Neural-network predictions.

When C₆H₁₆Cl₂P₂Pb in P-1 is calculated with ML-r²SCAN + SOC, the spin-splitting energy ΔE (VB) is 0.00 meV.
We ran ML-r²SCAN + SOC on CsNbTa₂O₈ in Pmc2₁ and found that its spin-splitting energy ΔE (VB) is 0.28 meV.
When NaAs in P-1 is calculated with ML-r²SCAN + SOC, the spin-splitting energy ΔE (VB) is 0.00 meV.
When Cs₂CdSe₂ in Ibam is calculated with ML-r²SCAN + SOC, the spin-splitting energy ΔE (VB) is 0.00 meV.
We ran ML-r²SCAN + SOC on K₂NaAlO₃ in C2/m and found that its spin-splitting energy ΔE (VB) is 0.00 meV.
We ran ML-r²SCAN + SOC on Ba₃InBi₃ in Cmce and found that its spin-splitting energy ΔE (VB) is 0.00 meV.
When LiMgIrH₆ in P-43m is calculated with ML-r²SCAN + SOC, the spin-splitting energy ΔE (VB) is 17.75 meV.
We ran ML-r²SCAN + SOC on NaZrAl3TlF17 in P-31c and found that its spin-splitting energy ΔE (VB) is 0.00 meV.
We ran ML-r²SCAN + SOC on Ba₉Te₆Se₃S in P1 and found that its spin-splitting energy ΔE (VB) is 0.04 meV.
When Ca₂PdPtO₆ in C2 is calculated with ML-r²SCAN + SOC, the spin-splitting energy ΔE (VB) is 51.56 meV.
When Zr₂Si₂O₇ in P4/m is calculated with ML-r²SCAN + SOC, the spin-splitting energy ΔE (VB) is 0.00 meV.
We ran ML-r²SCAN + SOC on C₁₂H₁₇NO₃S in P-1 and found that its spin-splitting energy ΔE (VB) is 0.00 meV.
We ran ML-r²SCAN + SOC on Ag₃ThF₇ in Cm and found that its spin-splitting energy ΔE (VB) is 25.06 meV.
We ran ML-r²SCAN + SOC on TlOI in Pmmn and found that its spin-splitting energy ΔE (VB) is 0.00 meV.
We ran ML-r²SCAN + SOC on Cs2CdGeTe4 in P21 and found that its spin-splitting energy ΔE (VB) is 6.91 meV.
We ran ML-r²SCAN + SOC on Cs₃LaAs₂S₈ in P2₁/c and found that its spin-splitting energy ΔE (VB) is 0.00 meV.